{"compound": "C2/c LaNbO4(010) on R-3m Pt2Te3(0001)", "method": "ML-r²SCAN+rVV10", "remark": "this method failed a lab check", "W_sep [J/m²]": 0.43}